Estimates for ideal, clean interfaces

Cmmm BiTi8O7(010) on P63/mmc Sc2O2S(0001) by ML-estimated r2SCAN+rVV10 (remark: this method failed a lab check: work of separation) -> work of separation 1.17 J/m²
Sr2TiO4(001) covered by ErMg(111) by ML-estimated r2SCAN+rVV10 (remark: this method failed a lab check: work of separation) -> work of separation 1.78 J/m²
Ta5N6(0001) covered by NbGe2(0001) by ML-estimated r2SCAN+rVV10 -> work of separation 2.96 J/m²
Cr5B3(001) covered by Tb(10-10) by ML-estimated r2SCAN+rVV10 -> work of separation 4.24 J/m²
Ru(0001) covered by MoC(10-10) by ML-estimated r2SCAN+rVV10 -> work of separation 5.62 J/m²
R-3m PtCoO2(0001) on Fddd TiGe2(001) by ML-estimated r2SCAN+rVV10 -> work of separation 5.88 J/m²
TaON(100) covered by TiGe2(111) by ML-estimated r2SCAN+rVV10 (remark: this method failed a lab check: work of separation) -> work of separation 1.46 J/m²
AgGaTe2(101) covered by PtCoO2(0001) by ML-estimated r2SCAN+rVV10 (remark: this method failed a lab check: work of separation) -> work of separation 3.17 J/m²
TiSi2(010) [Cmcm] covered by YGa2(0001) by ML-estimated r2SCAN+rVV10 -> work of separation 3.12 J/m²
RuB2(110) covered by FePt(001) by ML-estimated r2SCAN+rVV10 -> work of separation 4.6 J/m²
PtS(001) covered by RuSb2(101) by ML-estimated r2SCAN+rVV10 -> work of separation 1.52 J/m²
I4/mmm TiGa3(001) on Cmcm Pd3S(110) by ML-estimated r2SCAN+rVV10 -> work of separation 3.14 J/m²